Estimated by a model fitted to DFT

monoclinic hafnium dioxide, Nb_Hf-Co_i complex / surrogate HSE06 (remark: shallow levels aren't counted) / transition level above valence band (-1/-2) 5.27 eV
cubic Y2O3 (space group Ia-3), In on Y's site next to interstitial Y / ML-estimated HSE06 (remark: shallow levels aren't counted) / transition level above valence band (0/-1) 5.18 eV
monoclinic ZrO2 (space group P21/c), F on O's site next to interstitial Zr / estimated HSE06 (remark: shallow levels aren't counted) / transition level above valence band (0/-1) 4.84 eV
hexagonal La2O3 (space group P-3m1), S on O's site next to Ta on La's site / surrogate HSE06 (remark: shallow levels aren't counted) / transition level above valence band (+6/+4) 1.26 eV